formula  theory  remark  electron barrier from the first layer into the second [eV]
interface of GaAs with In0.1875Al0.5Ga0.3125As0.4375P0.5625, coherently strained to (110)-oriented GaAs  ML-HSE06 + SOC  this method failed a lab check  0.22
interface of Al0.5Ga0.5N with In0.0625Ga0.9375N, coherently strained to (0001)-oriented Al0.5Ga0.5N  ML-HSE06 + SOC  this method failed a lab check  -0.79